| Crystal | Space group | Method | Remark | Result |
|---|---|---|---|---|
| Y2Au on GaN(10-10) | - | ML-r²SCAN with HSE06 band edges | this method failed a lab check | electron injection barrier 0.94 eV |
| RbBi2Cl7 | Cmmm, #65 | ML-r²SCAN+rVV10 | - | predicted bandgap 2.14 eV |